LiZn2BS4 [Pmc2_1, orthorhombic] / ML-DFT-r2SCAN / maximum longitudinal piezoelectric voltage coefficient g_33*: 23 mV m/N
HfSe3 [P21/m] / ML-optB86b-vdW / ρ: 7.3 g/cc